Estimates for ideal, clean interfaces

surrogate r2SCAN+rVV10 gives Immm Nb3B4(101) on R-3m Sb(01-15) a work of separation of 2.4 J/m².
surrogate r2SCAN+rVV10 predicts that the hexagonal Ta$_{5}$N$_{6}$ (0001)/cubic Co$_{2}$MnSi (111) interface has a work of separation of 3.1 J/m².
surrogate r2SCAN+rVV10 gives the hexagonal NbAu$_{2}$ (11$\bar{2}$0)/tetragonal PbTiO$_{3}$ (100) interface (remark: this method failed a lab check: work of separation) a work of separation of 1.6 J/m².
surrogate r2SCAN+rVV10 predicts that K(110) on MoO2(100) (tugarinovite structure) (remark: this method has passed no lab check, and failed one on pairs that react) has a work of separation of 1 J/m².
surrogate r2SCAN+rVV10 predicts that F-43m ScPtSb(110) on P21/c LaTaO4(001) has a work of separation of 1.4 J/m².
surrogate r2SCAN+rVV10 predicts that Zn (0001) bonded to X1 oxyorthosilicate-type La$_{2}$SiO$_{5}$ ($\bar{1}$01) (remark: this method failed a lab check: a work of adhesion's change between two substrates) has a work of separation of 0.7 J/m².
surrogate r2SCAN+rVV10 gives Fm-3m Pt(111) on P212121 Ag2GeO3(001) (remark: this method failed a lab check: work of separation) a work of separation of 2.1 J/m².
surrogate r2SCAN+rVV10 predicts that the rhombohedral LaCuO$_{3}$ (01$\bar{1}$2)/tetragonal TiAl$_{3}$ (001) interface has a work of separation of 7 J/m².
surrogate r2SCAN+rVV10 gives the cubic SrHg (100)/perovskite KMgH$_{3}$ (100) interface (remark: this method failed a lab check: work of separation) a work of separation of 0.5 J/m².
surrogate r2SCAN+rVV10 predicts that C2/c CaGa4O7(20-1) on Fm-3m K2S(111) has a work of separation of 1.4 J/m².
surrogate r2SCAN+rVV10 gives Pnnm FeAs2(101) on F-43m InP(100) a work of separation of 2.1 J/m².
surrogate r2SCAN+rVV10 predicts that P-31m CdAs2O6(10-11) on C2/c Y2GeO5(20-1) has a work of separation of 1.4 J/m².
surrogate r2SCAN+rVV10 gives the cubic TaC (100)/cubic BaMoO$_{3}$ (110) interface a work of separation of 1.2 J/m².
surrogate r2SCAN+rVV10 predicts that the kesterite Cu$_{2}$ZnSnS$_{4}$ (100)/rhombohedral LaAlO$_{3}$ (01$\bar{1}$2) interface has a work of separation of 1.1 J/m².
surrogate r2SCAN+rVV10 predicts that P4/mbm V3B2(100) on C2/m CoGe(100) has a work of separation of 4.4 J/m².
surrogate r2SCAN+rVV10 gives NiAl (110) bonded to Ga$_{2}$O$_{3}$ (11$\bar{2}$0) (corundum type) (remark: this method failed a lab check: a work of adhesion's change between two substrates) a work of separation of 1.6 J/m².